1. Mn2Al3GaO8 [P-1]: ML-r²SCAN+U and HSE06 clamped-ion dielectric permittivity ε(∞) 3.3
2. Ga3 Gd1 O8 Pb2 [#224]: ML-r²SCAN and HSE06 clamped-ion dielectric permittivity ε(∞) 3.9
3. molybdenum dinitride [#187]: ML-r2SCAN meta-GGA clamped-ion dielectric permittivity ε(∞) 15
4. C17H12ClNO2 [P3m1]: ML-r2SCAN meta-GGA clamped-ion dielectric permittivity ε(∞) 3.1
5. Na2Li2ZnTeO6 [C2]: ML-r2SCAN meta-GGA electronic dielectric permittivity εel (r2SCAN meta-GGA) 3.1
6. Co3 O24 P1 V7 [#4]: ML-r²SCAN+U and HSE06 clamped-ion dielectric permittivity ε(∞) 5.2
7. B1 Fe6 Hg1 Na1 S4 Se11 [#82]: ML-r²SCANh clamped-ion dielectric permittivity ε(∞) 9
8. Br1 I5 K6 [#12]: ML-r2SCAN meta-GGA electronic dielectric permittivity εel (r2SCAN meta-GGA) 2.7
9. Ca3Cr2Zr3O12 [Ia-3d]: ML-r²SCAN+U and HSE06 clamped-ion dielectric permittivity ε(∞) 3.9
10. Ba1 S6 Y2 Zr1 [#12]: ML-r2SCAN meta-GGA electronic dielectric permittivity εel (r2SCAN meta-GGA) 5.3
11. O7 Se21 W4 Zr8 [#8]: ML-r2SCAN meta-GGA electronic dielectric permittivity εel (r2SCAN meta-GGA) 8
12. Cu1 K1 O4 Y2 [#164]: ML-HSE06 hybrid DFT clamped-ion dielectric permittivity ε(∞) 3.6
13. BaAg2SrV2O8 [P-3]: ML-r²SCAN+U and HSE06 clamped-ion dielectric permittivity ε(∞) 3.8
14. Ba1 Ca2 F16 Mg4 Sr1 [#1]: ML-HSE06 hybrid DFT clamped-ion dielectric permittivity ε(∞) 2.1
15. Cu1 Na7 O24 Sb4 Ta4 [#81]: ML-r2SCAN meta-GGA electronic dielectric permittivity εel (r2SCAN meta-GGA) 4.5
16. KLiY2O4 [Cmcm]: ML-r2SCAN meta-GGA electronic dielectric permittivity εel (r2SCAN meta-GGA) 3.4
17. Ga1 In1 Se4 Zn1 [#82]: ML-r²SCAN and HSE06 clamped-ion dielectric permittivity ε(∞) 6.5
18. RbNb3O6(HfO3)2 [Pbcm]: ML-r²SCANh clamped-ion dielectric permittivity ε(∞) 3.9
19. Ac1 O6 Sb1 Sn1 [#163]: ML-HSE06 hybrid DFT clamped-ion dielectric permittivity ε(∞) 3.4
20. Cd8Mn3Se11 [R-3m]: ML-HSE06, on the structure from r²SCAN+U clamped-ion dielectric permittivity ε(∞) 7.5
21. K4 Se8 Sn3 [#8]: ML-r²SCAN and r²SCAN+rVV10 clamped-ion dielectric permittivity ε(∞) 4.7
22. neodymium(III) selenide [#70]: ML-r2SCAN meta-GGA electronic dielectric permittivity εel (r2SCAN meta-GGA) 6.5
23. RbVF4·2H2O [#15]: ML-HSE06 hybrid DFT clamped-ion dielectric permittivity ε(∞) 2.1
24. dysprosium gallium garnet [#21]: ML-r2SCAN meta-GGA electronic dielectric permittivity εel (r2SCAN meta-GGA) 3.8